These calculated values have been blurred a little, so none is exact

2H-MoS2 [P63/mmc], Cl at a site normally held by S directly beside Cl at a site normally held by S by approximate HSE06 (remark: at or just beyond a band edge in HSE06) → thermodynamic charge transition level (0/-1) from the valence band 1.87 eV
4H-SiC [P6_3mc, #186], vanadium on the Si site adjacent to F on the C site by approximate HSE06 (remark: at or just beyond a band edge in HSE06) → transition level above valence band (-1/-2) 3.27 eV